Estimates for ideal, clean interfaces

surrogate r2SCAN+rVV10 predicts that I41/amd Sn(101) on Fm-3m CoSi2(110) has a work of separation of 1.86 J/m².
surrogate r2SCAN+rVV10 predicts that P6_3/mmc Pt2Si3 (0001)/P6_3/mmc Ti (0001) has a work of separation of 4.36 J/m².
surrogate r2SCAN+rVV10 predicts that Pm-3m SrTiO3 (110)/Pnma LaRhO3 (001) has a work of separation of 3.01 J/m².
surrogate r2SCAN+rVV10 gives P6_3/mmc Nb2GaC (0001)/Pna2_1 BiInO3 (010) (remark: this method failed a lab check: work of separation) a work of separation of 3.64 J/m².